# Neural-network predictions for possibly hypothetical materials (not first-principles results)

B₂S₆SrZr (space group R3̄) by ML-HSE06+D3 → energy of formation -1.27 eV/atom